{"formula": "Sc2Zn10Ga5Au", "sg": "P4/mmm", "xc": "ML-DFT-r2SCAN", "lowest Drude plasma frequency [eV]": 3.43}
{"formula": "Mn6C3ON2", "sg": "C2/m, No. 12", "xc": "ML-DFT-r2SCAN", "Debye temperature [K]": 663}